# Surrogate-model predictions for real and hypothetical materials (not simulated directly)

a-Sn0.16Te0.14Se0.16S0.54; ML-r²SCAN with HSE06's shift (remark: a learned potential made the glass; this method failed a lab check); predicted Tauc gap: 1.2 eV
a-Al0.83Mg0.1P0.07O1.52; ML-r²SCAN with HSE06's shift (remark: a learned potential made the glass; this method failed a lab check); predicted Tauc gap: 5.6 eV
a-Sn0.55Hf0.34Y0.11O1.94; ML-r²SCAN with HSE06's shift (remark: a learned potential made the glass; this method failed a lab check); predicted Tauc gap: 3.5 eV
amorphous Zr52Bi34Ti14 oxide; ML-r²SCAN with HSE06's shift (remark: a learned potential made the glass; this method failed a lab check); predicted Tauc gap: 3.8 eV
a-Nb0.7Ta0.12Ti0.09Ga0.09O2.37; ML-r²SCAN with HSE06's shift (remark: a learned potential made the glass; this method failed a lab check); predicted Tauc gap: 4.2 eV
amorphous hafnium lutetium oxynitride (Lu/(Hf+Lu) = 0.26, N/(N+O) = 0.5); ML-r²SCAN with HSE06's shift (remark: a learned potential made the glass; this method failed a lab check); predicted Tauc gap: 3.2 eV
a-Al0.48Si0.44Zr0.08O1.76; ML-r²SCAN with HSE06's shift (remark: a learned potential made the glass; this method failed a lab check); predicted Tauc gap: 5.8 eV
a-Ga0.55Al0.25Ti0.2O1.6; ML-r²SCAN with HSE06's shift (remark: a learned potential made the glass; this method failed a lab check); predicted Tauc gap: 4.3 eV
amorphous zirconium lanthanum oxynitride (La/(Zr+La) = 0.39, N/(N+O) = 0.25); ML-r²SCAN with HSE06's shift (remark: a learned potential made the glass; this method failed a lab check); predicted Tauc gap: 3.5 eV
amorphous Al51Si22Ti15Hf12 oxynitride with 12% N; ML-r²SCAN with HSE06's shift (remark: a learned potential made the glass; this method failed a lab check); predicted Tauc gap: 4.0 eV
a-Nb0.77La0.23O2.27; ML-r²SCAN with HSE06's shift (remark: a learned potential made the glass; this method failed a lab check); predicted Tauc gap: 4.3 eV
a-Zr0.37Te0.35Y0.28O1.86; ML-r²SCAN with HSE06's shift (remark: a learned potential made the glass; this method failed a lab check); predicted Tauc gap: 4.0 eV
amorphous Ti47Al36Hf17 oxide; ML-r²SCAN with HSE06's shift (remark: a learned potential made the glass; this method failed a lab check); predicted Tauc gap: 4.2 eV
a-Sn0.44Al0.36K0.2O1.52; ML-r²SCAN with HSE06's shift (remark: a learned potential made the glass; this method failed a lab check); predicted Tauc gap: 3.2 eV
amorphous silicon calcium boron oxynitride (Ca/(Si+Ca+B) = 0.05, B/(Si+Ca+B) = 0.04, N/(N+O) = 0.35); ML-r²SCAN with HSE06's shift (remark: a learned potential made the glass; this method failed a lab check); predicted Tauc gap: 5.4 eV
a-Y0.1Sb0.18Se0.72; ML-r²SCAN with HSE06's shift (remark: a learned potential made the glass; this method failed a lab check); predicted Tauc gap: 1.4 eV
a-La0.59Hf0.32Ti0.09O1.71; ML-r²SCAN with HSE06's shift (remark: a learned potential made the glass; this method failed a lab check); predicted Tauc gap: 4.8 eV
a-In0.29Ge0.36Si0.09Te0.26; ML-r²SCAN with HSE06's shift (remark: a learned potential made the glass; this method failed a lab check); predicted Tauc gap: 0.3 eV
amorphous Te65Zr32Al3 oxynitride with 16% N; ML-r²SCAN with HSE06's shift (remark: a learned potential made the glass; this method failed a lab check); predicted Tauc gap: 3.3 eV
a-Ge0.31Sb0.19Se0.5; ML-r²SCAN with HSE06's shift (remark: a learned potential made the glass; this method failed a lab check); predicted Tauc gap: 0.9 eV
a-B0.46Ba0.28Si0.26O1.49; ML-r²SCAN with HSE06's shift (remark: a learned potential made the glass; this method failed a lab check); predicted Tauc gap: 6.5 eV
amorphous Ge55Zn36Ti9 oxide; ML-r²SCAN with HSE06's shift (remark: a learned potential made the glass; this method failed a lab check); predicted Tauc gap: 3.9 eV
amorphous hafnium lanthanum zinc strontium oxynitride (La/(Hf+La+Zn+Sr) = 0.2, Zn/(Hf+La+Zn+Sr) = 0.15, Sr/(Hf+La+Zn+Sr) = 0.13, N/(N+O) = 0.2); ML-r²SCAN with HSE06's shift (remark: a learned potential made the glass; this method failed a lab check); predicted Tauc gap: 3.7 eV
a-Zr0.93Al0.04Te0.03O1.98; ML-r²SCAN with HSE06's shift (remark: a learned potential made the glass; this method failed a lab check); predicted Tauc gap: 4.9 eV
a-Zn0.43Ge0.25W0.24Si0.08O1.81; ML-r²SCAN with HSE06's shift (remark: a learned potential made the glass; this method failed a lab check); predicted Tauc gap: 4.3 eV
a-Ta0.41Sc0.38Lu0.21O1.91; ML-r²SCAN with HSE06's shift (remark: a learned potential made the glass; this method failed a lab check); predicted Tauc gap: 4.9 eV
amorphous Si41As13S46; ML-r²SCAN with HSE06's shift (remark: a learned potential made the glass; this method failed a lab check); predicted Tauc gap: 2.3 eV
a-Ti0.71Ba0.29O1.71; ML-r²SCAN with HSE06's shift (remark: a learned potential made the glass; this method failed a lab check); predicted Tauc gap: 4.4 eV
a-Zr0.55Si0.24W0.21O2.21; ML-r²SCAN with HSE06's shift (remark: a learned potential made the glass; this method failed a lab check); predicted Tauc gap: 4.4 eV
amorphous Si78B13La9 oxynitride with 47% N; ML-r²SCAN with HSE06's shift (remark: a learned potential made the glass; this method failed a lab check); predicted Tauc gap: 5.0 eV
a-Ge0.28Sb0.27Se0.45; ML-r²SCAN with HSE06's shift (remark: a learned potential made the glass; this method failed a lab check); predicted Tauc gap: 0.7 eV
amorphous aluminum silicon boron yttrium oxynitride (Si/(Al+Si+B+Y) = 0.18, B/(Al+Si+B+Y) = 0.15, Y/(Al+Si+B+Y) = 0.11, N/(N+O) = 0.63); ML-r²SCAN with HSE06's shift (remark: a learned potential made the glass; this method failed a lab check); predicted Tauc gap: 4.4 eV